# A fitted model's guesses for possibly hypothetical materials

ML-r2SCAN gives LaWMoSi2C (space group Pmmm) an elastic constant (C13) of 97 GPa.
ML-r2SCAN+rVV10 and r2SCAN predicts that PbGeS2 (space group Pccn) has an elastic constant (C13) of 18 GPa.
ML-r2SCAN predicts that Cu3NiS4 (space group Cmmm) has an elastic constant (C13) of 68 GPa.
ML-r2SCAN+rVV10 gives monoclinic C10H18N2O6Mg2 (space group P21/c) an elastic constant (C13) of 18 GPa.
ML-r2SCAN gives orthorhombic ordered ScGa0.75Al0.25 (space group Pmm2) an elastic constant (C13) of 41 GPa.
ML-r2SCAN predicts that monoclinic Sc4Co2Sn5 (space group P2/m) has an elastic constant (C13) of 51 GPa.
ML-r2SCAN gives monoclinic Ni3Sb2 (space group C2/m) an elastic constant (C13) of 86 GPa.
ML-r2SCAN+U predicts that orthorhombic NaTaCu4Ge2O12 (space group Pmmn) has an elastic constant (C13) of 64 GPa.
ML-r2SCAN gives orthorhombic Zr2Ru2Al (space group Cmmm) an elastic constant (C13) of 118 GPa.
ML-r2SCAN predicts that tetragonal cesium tetrafluoroberyllate (space group I4/mmm) has an elastic constant (C13) of 18 GPa.
ML-r2SCAN+U predicts that monoclinic LiCeO2 (space group P21/c) has an elastic constant (C13) of 71 GPa.
ML-r2SCAN predicts that orthorhombic NbGaGe (space group Cmcm) has an elastic constant (C13) of 92 GPa.
ML-r2SCAN predicts that orthorhombic Y6MgPd5 (space group Immm) has an elastic constant (C13) of 63 GPa.
ML-r2SCAN gives BaZr2AsPtAu (space group P1) an elastic constant (C13) of 63 GPa.
ML-r2SCAN gives rhombohedral Hf2Al3Sn (space group R-3m) an elastic constant (C13) of 69 GPa.
ML-r2SCAN+rVV10 gives orthorhombic LaIrSb (space group Cmcm) an elastic constant (C13) of 82 GPa.
ML-r2SCAN gives orthorhombic LaNiCuAl5 (space group Imm2) an elastic constant (C13) of 49 GPa.
ML-r2SCAN gives orthorhombic ReOsSi2P (space group Pbcn) an elastic constant (C13) of 135 GPa.
ML-r2SCAN predicts that NaHg2GaS4 (space group I-4) has an elastic constant (C13) of 43 GPa.
ML-r2SCAN gives tetragonal Cu3Te4As4 (space group I-42m) an elastic constant (C13) of 39 GPa.
ML-r2SCAN gives monoclinic Ag2In4Ga (space group C2/m) an elastic constant (C13) of 44 GPa.
ML-r2SCAN+rVV10 gives triclinic Ba2TeS6 (space group P-1) an elastic constant (C13) of 20 GPa.
ML-r2SCAN gives monoclinic Y5NbAl4 (space group C2/m) an elastic constant (C13) of 37 GPa.
ML-r2SCAN predicts that Sr2LaAlO5 (space group C2) has an elastic constant (C13) of 65 GPa.
ML-r2SCAN gives monoclinic La3Mg3Co2 (space group C2/m) an elastic constant (C13) of 25 GPa.
ML-r2SCAN gives hexagonal SrLa2Mg6 (space group P6/mmm) an elastic constant (C13) of 18 GPa.
ML-r2SCAN+U and HSE06 predicts that monoclinic Rb3MoF6 (space group P21/c) has an elastic constant (C13) of 26 GPa.
ML-r2SCAN gives orthorhombic MnPd7 (space group Cmmm) an elastic constant (C13) of 145 GPa.
ML-r2SCAN gives orthorhombic NiIrPd4 (space group Cmcm) an elastic constant (C13) of 156 GPa.
ML-r2SCAN+U gives monoclinic CaZr2V6Co3O23 (space group Cm) an elastic constant (C13) of 64 GPa.
ML-r2SCAN gives orthorhombic LiCu2Zn2 (space group Cmcm) an elastic constant (C13) of 71 GPa.
ML-r2SCAN+rVV10 gives triclinic Si14H26N4 (space group P-1) an elastic constant (C13) of 7 GPa.